Surrogate-model predictions

P63mc ZnO(11-20) on P-4m2 Ga2AsP(112) [zincblende (110)] by estimated r2SCAN+rVV10 => work per unit area to separate the interface into two free surfaces 1 J m-2